Calculated results with some random noise added

* ferroelectric orthorhombic HfO2, Ta_Hf substitutional defect adjacent to substitutional Si on the Hf site: approximate HSE06 -1/-2 ionization level above the VBM 5.39 eV
* 4H-SiC, Al_Si-Si_C pair: approximate HSE06 (remark: Al_Si–Si_C(+5) may not be converged; Al_Si–Si_C(+4) may not be converged) thermodynamic +5/+4 level above the valence band -0.17 eV
* wurtzite AlN, nearest-neighbor pair of a missing N atom and Ga replacing an Al atom: approximate HSE06 (remark: at or just beyond a band edge in HSE06) thermodynamic -2/-3 level above the valence band 5.34 eV
* beta-Ga2O3 in C2/m, Be-on-Ga substitution with one N atom in place of a host O atom as its nearest neighbour: approximate HSE06 (remark: Be_Ga–N_O(+4) has rearranged away from the named sites; Be_Ga–N_O(+4) may not be converged; the host may rearrange around Be_Ga–N_O(+3); the host may rearrange around Be_Ga–N_O(+4)) position of the +4/+3 level above the VBM 1.68 eV